# Output of a DFT surrogate for materials that may not exist (not first-principles results)

compound & symmetry & case & functional & remark & result \\
\hline
Hf2Cu/6H-SiC(0001) & - & - & ML-r²SCAN with HSE06 band edges & this method failed a lab check & Schottky barrier to the conduction band 0.92 eV \\
HfB2(0001)/Cu2ZnGeSe4(001) stack & - & - & ML-r²SCAN+rVV10 & this method failed a lab check & work of separation W_sep 3.06 J/m2 \\
Ge & I41/amd & dilute Ru solute & ML-r²SCAN & - & ΔH_sol (elemental solute reference) 0.39 eV \\
YSrTaO5 & C2/c & (100) surface plane & ML-r²SCAN & - & E_vac − E_VBM 5.40 eV \\